Estimated by a model fitted to DFT

P6/mmm ZrB2 (11-20) on a Cmcm NiB (110) substrate by ML-estimated r2SCAN+rVV10 -> ideal work of separation 4.12 J/m2
I4/mmm MoSi2 (001) on a R3c ZnSnO3 (11-20) substrate by ML-estimated r2SCAN+rVV10 (remark: this method failed a lab check: work of separation) -> ideal work of separation 2.76 J/m2
P63/mmc Ti2GaC(0001) on P63/mmc Tm(10-11) by ML-estimated r2SCAN+rVV10 -> ideal work of separation 3.36 J/m2
Pnnm RuP2 (101) on a P6_3mc InN (11-20) substrate by ML-estimated r2SCAN+rVV10 -> ideal work of separation 2.73 J/m2
Pnnm CrB4 (100) on a P2_1/c NdS2 (010) substrate by ML-estimated r2SCAN+rVV10 (remark: this method failed a lab check: work of separation) -> ideal work of separation 2.56 J/m2
I4/mcm CoSn2 (101) on a Pnnm FeP2 (010) substrate by ML-estimated r2SCAN+rVV10 (remark: this method failed a lab check: work of separation) -> ideal work of separation 2 J/m2
Sc (0001) on Ta2Si (112) by ML-estimated r2SCAN+rVV10 (remark: this method has passed no lab check, and failed one on pairs that react) -> ideal work of separation 3.78 J/m2
P2_1/c Pt5Se4 (001) on a P4/mbm V3B2 (201) substrate by ML-estimated r2SCAN+rVV10 -> ideal work of separation 2.77 J/m2
Fm-3m NiSi2 (110) on an Ia-3 Tm2O3 (110) substrate by ML-estimated r2SCAN+rVV10 (remark: this method failed a lab check: work of separation) -> ideal work of separation 1.71 J/m2
P6/mmm VB2 (10-12) on a Fm-3m KCl (110) substrate by ML-estimated r2SCAN+rVV10 (remark: this method failed a lab check: work of separation) -> ideal work of separation 1.06 J/m2
Pm-3m BaSnO3 (100) on a P-43n Ag3PO4 (100) substrate by ML-estimated r2SCAN+rVV10 -> ideal work of separation 1.71 J/m2
Fd-3m MgAl2O4 (110) on a R-3m NaYS2 (10-14) substrate by ML-estimated r2SCAN+rVV10 -> ideal work of separation 1.19 J/m2
F-43m ScAuSn (110) on a F-43m LuNiSb (110) substrate by ML-estimated r2SCAN+rVV10 -> ideal work of separation 3.31 J/m2
Pnnm CuSe2 (101) on a P6_3/mmc Os (10-10) substrate by ML-estimated r2SCAN+rVV10 -> ideal work of separation 3.06 J/m2
AgMg(110) on CaF2(111) (fluorite structure) by ML-estimated r2SCAN+rVV10 (remark: this method failed a lab check: a work of adhesion's change between two substrates) -> ideal work of separation 0.56 J/m2
I41/amd TiO2(112) on Fm-3m NaCl(110) by ML-estimated r2SCAN+rVV10 -> ideal work of separation 0.32 J/m2
P6/mmm HfB2(0001) on I4/mcm Mo2B(001) by ML-estimated r2SCAN+rVV10 -> ideal work of separation 6.01 J/m2
Pm-3n W (100) on a Pnma Ir2Si (100) substrate by ML-estimated r2SCAN+rVV10 -> ideal work of separation 6 J/m2
Pbcn MgNb2O6 (100) on a Cmcm MgTi2O5 (001) substrate by ML-estimated r2SCAN+rVV10 -> ideal work of separation 1.69 J/m2
Fd-3m LiGa (111) on a Fm-3m La (100) substrate by ML-estimated r2SCAN+rVV10 -> ideal work of separation 1.58 J/m2
Im-3m W (100) on a Fm-3m YP (100) substrate by ML-estimated r2SCAN+rVV10 -> ideal work of separation 2.77 J/m2
I4/m Hf5Te4 (110) on an I-42d AgAlTe2 (110) substrate by ML-estimated r2SCAN+rVV10 (remark: this method failed a lab check: work of separation) -> ideal work of separation 0.64 J/m2
I-43d Y2C3(110) on Pa-3 PdAs2(110) by ML-estimated r2SCAN+rVV10 -> ideal work of separation 2.43 J/m2
P6/mmm LaGa2 (0001) on a P6_3mc ZnS (0001)A substrate by ML-estimated r2SCAN+rVV10 (remark: this method failed a lab check: work of separation) -> ideal work of separation 1.7 J/m2